Estimates for ideal, clean interfaces

When cubic YMg(110) grown on cubic SrTiO3(100) is calculated with ML-r2SCAN+rVV10 (remark: this method failed a lab check: work of separation), the work of separation is 2 J/m².
When orthorhombic CaTi2O4(010) grown on cubic LaNi2(111) is calculated with ML-r2SCAN+rVV10, the work of separation is 2 J/m².
We ran ML-r2SCAN+rVV10 on Pd(111) on GeO2(101) (rutile structure) (remark: this method failed a lab check: a work of adhesion's change between two substrates) and found that its work of separation is 1.3 J/m².
We ran ML-r2SCAN+rVV10 on L12 ScRh3(110) grown on fcc Pt(111) and found that its work of separation is 4.1 J/m².
We ran ML-r2SCAN+rVV10 on pyrite CoS2(100) grown on cubic HoTl(100) and found that its work of separation is 4 J/m².
When rock-salt NdS(100) grown on MAX-phase Zr2InN(0001) is calculated with ML-r2SCAN+rVV10, the work of separation is 1.9 J/m².
When marcasite-type CuSe2(010) grown on rhombohedral SrSn2As2(0001) is calculated with ML-r2SCAN+rVV10, the work of separation is 0.4 J/m².
We ran ML-r2SCAN+rVV10 on B2 YAg(100) grown on tetragonal TiGa3(001) and found that its work of separation is 3 J/m².